ML estimates for materials that may not exist (not simulated directly).

[ML-r²SCAN] Mn4Te5 (space group I4/m): plasma frequency ω_p = 3.0 eV
[ML-r²SCAN] WV (space group Pmma): plasma frequency ω_p = 6.8 eV
[ML-r²SCAN] Pd3RhBa6 (space group P2_1/c): plasma frequency ω_p = 1.7 eV
[ML-r²SCAN] Na3C7H2 (space group P321): plasma frequency ω_p = 3.7 eV
[ML-r²SCAN] MnCaB4 (space group Pbam): plasma frequency ω_p = 1.2 eV
[ML-r²SCAN] RuNiCaGe2 (space group I-4m2): plasma frequency ω_p = 4.0 eV
[ML-r²SCAN] Au2AgMn (space group I-4m2): plasma frequency ω_p = 6.4 eV
[ML-r²SCAN] ZnRu2Ca (space group P4mm): plasma frequency ω_p = 2.6 eV